Estimated by a model fitted to DFT

Crystal, Symmetry, System, Theory, Remark, Result
rhombohedral LaAlO3, R-3c, Re on La's site next to interstitial Mn, surrogate HSE06, shallow levels aren't counted, double donor level (+2/+1) above Ev 3.11 eV
ordered Hf0.5Zr0.5O2, Pc, "(Zn_Hf + Re_Zr) complex, an ordered alloy", ML-estimated HSE06, shallow levels aren't counted, triple donor level (+3/+2) above Ev 0.63 eV
wurtzite GaN, -, "interstitial Ta diffusion, q=+1", estimated HSE06, -, migration barrier 1.3 eV
hexagonal La2O3, P-3m1, (Na_i + Fe_i) complex, ML-estimated HSE06, shallow levels aren't counted, double donor level (+2/+1) above Ev 3.29 eV
orthorhombic NiSi, -, vacancy-mediated Se diffusion on the Ni sublattice, ML-predicted r2SCAN, -, migration barrier 2.27 eV
polar orthorhombic HfO2, -, "interstitial B diffusion, q=-3", ML-predicted HSE06, -, migration barrier 1.48 eV
wurtzite AlN, -, (W_Al + S_N) complex, ML-predicted HSE06, shallow levels aren't counted, transition level (+4/+3) above Ev 1.03 eV
hafnon (HfSiO4), -, (Ti_Hf + Re_Hf) complex, surrogate HSE06, shallow levels aren't counted, transition level (-3/-4) above Ev 6.86 eV
ZnS, F-43m, "Zr migration by the vacancy mechanism, zinc-blende, on Zn's site, paired with a vacancy of Zn, charge -1", ML-estimated r2SCAN, -, migration barrier 1.73 eV
rutile (TiO2), -, (F_i + C_i) complex, estimated HSE06, shallow levels aren't counted, donor level (+1/0) above Ev 2.42 eV
wurtzite ZnO, P63mc, B on Zn's site next to Cl on O's site, ML-predicted HSE06, -, Eb for EF = Ev + Eg/2 (positive = bound) -0.3 eV
diamond cubic Si, Fd-3m, (F_i + Cu_i) complex, ML-estimated HSE06, -, Eb for EF = Ev + Eg/2 (positive = bound) 0.4 eV
zinc-blende GaP, -, "vacancy-mediated Te diffusion on the P sublattice, q=+2", ML-estimated r2SCAN, -, migration barrier 2.98 eV
c-BN, -, (Re_B + Mn_B) complex, ML-estimated HSE06, -, Eb for EF = Ev + Eg/2 (positive = bound) 1.86 eV
rutile GeO2, -, (P_O + Cl_O) complex, ML-estimated HSE06, shallow levels aren't counted, donor level (+1/0) above Ev 1.84 eV
monoclinic ZrO2, P21/c, Ca on Zr's site next to interstitial O, ML-predicted HSE06, -, Eb for (Ca_Zr–O_i) (q = 0) from Ca_Zr (q = 0) + O_i (q = 0) (positive = bound) 1.4 eV